## Fe<sub>8</sub>Al (02-21) [R-3, #148]
ML-r²SCAN results
work function: 4.02 eV

## SbW on amorphous Al2O3
ML-r²SCAN results
remark: a learned potential made the glass; this method failed a lab check
effective work function: 4.61 eV

## CaNi<sub>2</sub>As<sub>2</sub> [I4/mmm, #139], neutral missing nickel atom, under nickel-rich conditions
ML-r²SCAN results
formation energy: 0.33 eV

## Nb<sub>5</sub>Ge<sub>3</sub>B (10-10) [P6<sub>3</sub>/mcm, #193]
ML-r²SCAN results
work function: 4.59 eV